## tetragonal NaNdOTe (P4/nmm, tetragonal)
ML-r2SCAN+rVV10 results
shear modulus μ: 29.9 GPa

## P-3m1 CaMg2As2(0001) on Pa-3 SrN2O6(110)
ML-r2SCAN+rVV10 results
remark: this method failed a lab check
interfacial work of separation: 0.48 J m⁻²

## tetragonal Ag3GaSe4(001) surface (I-42m, tetragonal)
an ML model of the study of adsorption in HSE06+D4 (starting from r2SCAN+rVV10's structures) results
ΔE_S* (HSE06+D4): 0.48 eV

## hexagonal carbon (C) (P6_3/mmc, hexagonal), dilute Te impurity
ML-r2SCAN+rVV10 results
dissolution energy from the elemental solute: 7.35 eV

## Hg(NO3)2 (P-3), (0001) surface
ML-r2SCAN+D4 results
ionization potential: 7.60 eV

## tetragonal Ra4OF6 (P4_2/nmc, tetragonal)
ML-r2SCAN meta-GGA results
average LTC at 300 K excluding isotope scattering, from r2SCAN Boltzmann transport calculations: 3.4 W m-1 K-1

## rhombohedral Co2BiTa3(10-11) surface (R-3, rhombohedral)
ML-RPBE results
E_ads(H) from RPBE: -0.70 eV

## BeSe(100) (F-43m) on a ZnAl2O4(110) (Fd-3m) substrate
ML-r2SCAN+rVV10 results
remark: this method failed a lab check
interfacial work of separation: 1.86 J m⁻²

## PdTi39N40 (I4/m)
ML-r2SCAN meta-GGA results
shear modulus μ: 189 GPa

## In0.3125Al0.5625Ga0.125Sb/InPSb (Sb content 18.75%) heterojunction, (001) orientation, at the in-plane lattice constant of In0.375Al0.625Sb
ML-HSE06+SOC results
remark: this method failed a lab check
CBM of InP0.8125Sb0.1875 relative to In0.3125Al0.5625Ga0.125Sb: -0.98 eV

## TiAl2/GaN(000-1) Schottky contact
ML-r2SCAN with HSE06 band edges results
remark: this method failed a lab check
n-type Schottky barrier: 0.52 eV

## Al6NP5 (C2)
ML-r2SCAN meta-GGA results
ion-clamped dielectric constant (r²SCAN): 7.35

## a-TiSbTeSe (atomic ratio Ti:Sb:Te:Se = 20:13:63:4)
ML-r2SCAN+D3 results
remark: a learned potential made the glass
per-atom formation energy: -0.24 eV/atom

## monoclinic zinc tungsten oxide (ZnWO4) (C2/c, monoclinic)
ML-HSE06 hybrid DFT results
static dielectric constant: 13.0

## amorphous Sb25Ge75
ML-HSE06 hybrid DFT results
remark: a learned potential made the glass
estimated E_g excluding tail states: 1.37 eV

## orthorhombic Ba2NdN2(112) surface (Immm, orthorhombic)
ML-RPBE results
RPBE-calculated adsorption energy E_ads for OOH: 1.45 eV

## monolayer Bi2Se3 on CoSi2(110)
ML-r2SCAN+rVV10 results
work per unit area to rigidly separate the interface: 1.50 J m⁻²

## orthorhombic CoBi3O6(021) surface (Cmcm, orthorhombic)
ML-r2SCAN meta-GGA results
ionization potential: 4.71 eV

## PdSb2(100) (Pa-3) contact on MgAl2O4(100) (Fd-3m)
ML-r2SCAN+rVV10 with HSE06 band edges results
remark: this method failed a lab check
n-type Schottky barrier: 3.08 eV

## amorphous Fe74W21Zr5
ML-r2SCAN meta-GGA results
remark: a learned potential made the glass
mass density (ρ): 10.64 g/cc

## MgAg on 3C-SiC(001)
ML-r2SCAN meta-GGA results
energy per unit interface area: 1.93 J m⁻²

## rhombohedral YTlPo2 (R-3m, rhombohedral)
ML-r2SCAN+rVV10 results
electron effective mass: 0.62 m_e

## V9Hg2Ga16 (P-3m1)
ML-r2SCAN meta-GGA results
formation enthalpy: -0.20 eV/atom

## tetragonal platinum (Pt) (I4_1/amd, tetragonal), dilute Ti impurity
ML-r2SCAN meta-GGA results
dissolution energy from the elemental solute: -4.16 eV